Approximate values from a learned model for possibly hypothetical materials (not calculations):

DyZn3 (space group R-3m) | ML-r²SCAN | Im ε_inter at ħω = 1 eV 45.0
Sn2PtMg (space group I-4m2, tetragonal) | ML-r²SCAN | Im ε_inter at ħω = 1 eV 45.5
SnZr2Sc (space group Cmcm, orthorhombic) | ML-r²SCAN | Im ε_inter at ħω = 1 eV 35.3
PdRuZr2 (space group P4/mmm, tetragonal) | ML-r²SCAN | Im ε_inter at ħω = 1 eV 28.9
Ga3Mn4CaBa2 (space group P-4m2, tetragonal) | ML-r²SCAN | Im ε_inter at ħω = 1 eV 25.3
Zr2InTe4 (space group P2/m, monoclinic) | ML-r²SCAN+rVV10 | Im ε_inter at ħω = 1 eV 9.1
GaRhPd2 (space group Pmmn, orthorhombic) | ML-r²SCAN | Im ε_inter at ħω = 1 eV 47.3
CaSn2Al2 (space group I4/mmm) | ML-r²SCAN | Im ε_inter at ħω = 1 eV 9.0
Rh4ZrSc3 (space group R-3m, rhombohedral) | ML-r²SCAN | Im ε_inter at ħω = 1 eV 19.2
Ti2V3Sb5Pt20 (space group Cmm2, orthorhombic) | ML-r²SCAN | Im ε_inter at ħω = 1 eV 44.1
IrNi4Si2 (space group P42/mnm) | ML-r²SCAN | Im ε_inter at ħω = 1 eV 40.1
TaMn4InPd5W (space group P-3m1) | ML-r²SCAN | Im ε_inter at ħω = 1 eV 38.0
Th3Co3IrRuPt7 (space group Cm) | ML-r²SCAN | Im ε_inter at ħω = 1 eV 40.6
AlGaSc (space group Pnma, orthorhombic) | ML-r²SCAN | Im ε_inter at ħω = 1 eV 34.1
Lu2Si5Ni9As3Au3 (space group Cmcm, orthorhombic) | ML-r²SCAN | Im ε_inter at ħω = 1 eV 31.7
GaAgPdRh (space group P-4m2, tetragonal) | ML-r²SCAN | Im ε_inter at ħω = 1 eV 25.6